Surrogate-model predictions

β-Ga2O3, complex of Zn on the Ga site and an O interstitial / estimated HSE06 / binding energy (positive if they attract) (Zn_Ga(-1) + O_i(-2) → Zn_Ga–O_i(-3)) -0.63 eV
α-Ge, N on Ge's site next to interstitial K / ML-predicted HSE06 / binding energy (Fermi level at the valence band's top) 0.33 eV
bixbyite In2O3, nearest-neighbor pair of a sodium interstitial and the oxygen vacancy / surrogate HSE06 / binding energy associated with v_O(+2) + Na_i(+1) → v_O–Na_i(+3) -0.65 eV
cubic BAs [F-43m], Re_B-Zn_B pair / ML-HSE06 / complex binding energy, Re_B(+1) + Zn_B(-1) → Re_B–Zn_B(0) 0.59 eV
hexagonal GaN, single Y atom replacing Ga in the first coordination shell of one H atom in an interstitial position / ML-HSE06 / binding energy (positive if they attract) (Fermi level at the conduction band's bottom) 0.55 eV
quartz-type GeO2, Fe at an interstitial site as a nearest neighbour of a single H interstitial / surrogate HSE06 / charge-neutral pair binding energy 1.12 eV
Hf0.5Zr0.5O2 in hafnia's polar orthorhombic form, with Hf and Zr in alternate (001) planes, complex of substitutional sulfur on the oxygen sublattice and substitutional silicon on the zirconium sublattice / estimated HSE06 / binding energy (positive if they attract) (S_O(+4) + Si_Zr(0) → S_O–Si_Zr(+4)) 2.82 eV
zinc-blende GaAs, silicon substituting for gallium beside selenium on the arsenic site / ML-estimated HSE06 / pair binding energy for a Fermi level at the conduction band's bottom -0.1 eV